Machine-learning estimates, not calculations

estimated r²SCAN+rVV10 gives PrCd(100) on a RbLaSe₂(0001) substrate (remark: this method failed a lab check: work of separation) a work of separation of 0.36 J/m².
estimated r²SCAN+rVV10 gives molybdenum disilicide (001) on a magnesium fluoride (100) substrate (remark: this method failed a lab check: work of separation) a work of separation of 0.47 J/m².
estimated r²SCAN+rVV10 predicts that MgSe₂(110) on a CaPtO₃(011) substrate has a work of separation of 1.48 J/m².
estimated r²SCAN+rVV10 gives potassium(110) in contact with thorium dioxide (110) (remark: this method failed a lab check: a work of adhesion's change between two substrates) a work of separation of 0.55 J/m².
estimated r²SCAN+rVV10 gives HfMo₂(110) on a MnIr(112) substrate a work of separation of 5.03 J/m².
estimated r²SCAN+rVV10 predicts that Cu₁₅Si₄(110) on a molybdenum(110) substrate has a work of separation of 4.09 J/m².
estimated r²SCAN+rVV10 gives bismuth iridate (100) on a Ba₄As₂O(001) substrate (remark: this method failed a lab check: work of separation) a work of separation of 2.4 J/m².
estimated r²SCAN+rVV10 predicts that Co₂FeSi(111) on a thorium(100) substrate has a work of separation of 3.56 J/m².
estimated r²SCAN+rVV10 predicts that LuIr₂(100) on a LaNi₂(110) substrate has a work of separation of 3.53 J/m².
estimated r²SCAN+rVV10 predicts that silver(110) on a copper aluminum ditelluride (110) substrate (remark: this method failed a lab check: work of separation) has a work of separation of 0.95 J/m².
estimated r²SCAN+rVV10 predicts that TiRe(110) on a zirconium dihydride (101) substrate has a work of separation of 3.42 J/m².
estimated r²SCAN+rVV10 predicts that MgAg(110) on a trigonal silicon nitride (10-10) substrate (remark: this method failed a lab check: work of separation) has a work of separation of 2.17 J/m².